CuNiTi (Pnma), neutral Ti vacancy, in the titanium-rich limit
functional: ML-r2SCAN
E_form: 2.94 eV

C₁₀H₁₀ClNO (P2₁)
functional: ML-r2SCAN
static dielectric constant κ: 3.87

film of crystalline W₃YC₄ on amorphous Al₂O₃
functional: ML-r2SCAN
remark: a learned potential made the glass; this method failed a lab check
effective work function of the metal on the dielectric: 3.85 eV

CuN₃Zr₂ (P2/c)
functional: ML-r2SCAN
static dielectric constant κ: 41.0

CrCuKSe₃ (P2₁/m)
functional: ML-HSE06
predicted band-gap energy: 0.00 eV

ordered MgIn₂Te₁.₅Se₁.₅S (C2/m)
functional: ML-r2SCAN and r2SCAN+rVV10
static dielectric constant κ: 16.4

Ni3Al2Sb2 (I4/m)
functional: ML-PBEsol
G-modulus: 40.2 GPa

Mg₂Mo₃S₄Se₄ (Pmm2), Se vacancy
functional: ML-r2SCAN with HSE06 band edges
remark: further charges may be stable
acceptor ionization energy (0/1−): 0.97 eV

LiPaS₃Tl (Cmcm), native Li interstitial
functional: ML-HSE06
remark: further charges may be stable
acceptor ionization energy (0/1−): 2.29 eV

FeNi₂Pt₂ (I4mm)
functional: ML-r2SCAN
Drude plasma frequency: 6.11 eV

As₃FO₁₂Pb₅ (P6₃/m)
functional: ML-r2SCAN
effective mass of electrons: 0.79 m_0

P4/mmm TlAlF₄(001)/I4/mmm Nd₂O₂Te(101)
functional: ML-r2SCAN+rVV10 with HSE06 band edges
remark: 4f levels left out
barrier height for holes going from TlAlF₄ to Nd₂O₂Te: -3.48 eV